{"formula": "CoLa2Se4", "sg": "Fd-3m", "xc": "ML-r2SCAN+rVV10", "mean atomic volume [Å³ per atom]": 29.4}
{"formula": "TiPtBa2O6", "sg": "P2_1/c", "xc": "ML-r2SCAN", "predicted change in the smallest direct energy gap per unit volumetric strain [eV]": -3.09}
{"formula": "BaCu2(VO4)2", "sg": "P-1", "xc": "ML-r2SCAN+U", "energy offset ΔE to the next same-spin valence band [eV]": 0.015}
{"formula": "Zn2SrAs2", "sg": "P-3m1", "xc": "ML-r2SCAN", "max. phononic bandgap width [1/cm]": 0}
{"formula": "Sc2Ti3Si10Rh5", "sg": "R-3m", "xc": "ML-r2SCAN", "density of states at the Fermi energy [per eV per atom]": 0.393}
{"formula": "RhNbTi2", "sg": "P4/mmm", "xc": "ML-r2SCAN", "ρ0λ product [×10⁻¹⁶ Ω m²]": 9.2}
{"formula": "Ru4Co11Al24Sc9", "sg": "P2/m", "xc": "ML-r2SCAN", "imaginary part of the interband dielectric function at 3 eV": 13.9}
{"formula": "CrRb2F7", "sg": "C2/c", "xc": "ML-r2SCAN+U", "universal anisotropy index A^U": 1.63}
{"formula": "Mg4La2Ba3", "sg": "P-3m1", "xc": "ML-r2SCAN", "remark": "probably metallic, and in good metals electrons carry most of the heat", "amorphous limit of the lattice thermal conductivity [W/m-K]": 0.314}
{"formula": "NbO5P", "sg": "Cc", "xc": "ML-r2SCAN", "mass per unit volume [g cm⁻³]": 3.73}
{"formula": "Al2Se3O12", "sg": "P2_1/c", "xc": "ML-r2SCAN+U shifted to the HSE06 gap", "direct absorption coefficient at 589 nm [per μm]": 0.0}
{"formula": "Sr6N3H2Br", "sg": "P-3m1", "xc": "ML-r2SCAN + SOC", "conduction-band spin-splitting coefficient α [eV Å]": 0.0000}
{"formula": "MgHgTe2O8", "sg": "C2/m", "xc": "ML-r2SCAN + SOC", "SOC-induced conduction-band spin splitting [meV]": 0.0}
{"formula": "La2ZrN2Te2", "sg": "I4/mmm", "xc": "ML-r2SCAN", "elastic modulus c11 [GPa]": 174}
{"formula": "V2WMo2O14", "sg": "Cm", "xc": "ML-r2SCAN+rVV10", "mass per unit volume [g cm⁻³]": 4.73}
{"formula": "CdLi2Br4", "sg": "I-4", "xc": "ML-r2SCAN+rVV10 shifted to the HSE06 gap", "RI at 589 nm (along c)": 1.80}
{"formula": "Rh2ZnMg", "sg": "Pmma", "xc": "ML-r2SCAN", "cohesive energy [eV/atom]": 3.99}
{"formula": "I10H15Cl2N3Zn", "sg": "P-1", "xc": "ML-r2SCAN+rVV10 shifted to the HSE06 gap", "RI at 589 nm": 2.49}
{"formula": "YSrO2F", "sg": "P2_1/m", "xc": "ML-r2SCAN shifted to the HSE06 gap", "double refraction at long wavelengths": 0.051}
{"formula": "orthorhombic PtSi(011) on top of orthorhombic Zr3N4(100)", "xc": "ML-r2SCAN+rVV10", "interfacial dipole energy [eV]": 1.36}
{"formula": "C5H4INO3", "sg": "Pna21", "xc": "ML-HSE06", "predicted direct band gap [eV]": 2.92}
{"formula": "YbTl2P2S7", "sg": "C2/m", "xc": "ML-r2SCAN+rVV10 shifted to the HSE06 gap", "photon energy hν at the 1 per micron onset of direct absorption [eV]": 2.01}
{"formula": "Rh4Ir7GaV3Zr", "sg": "P2_1", "xc": "ML-r2SCAN", "reflectivity for light of wavelength 550 nm [%]": 64.0}
{"formula": "Cu2TaY", "sg": "P4/mmm", "xc": "ML-r2SCAN", "reflectivity for light of wavelength 450 nm [%]": 44.9}